According to ML-r²SCAN+rVV10, 1L WSe₂ in contact with NiSi₂(110) has an unrelaxed work of adhesion of 0.37 J/m2.

At the ML-r²SCAN+rVV10 level, 1L PdS₂ in contact with ZrTe₂ shows an unrelaxed work of adhesion of 0.26 J/m2.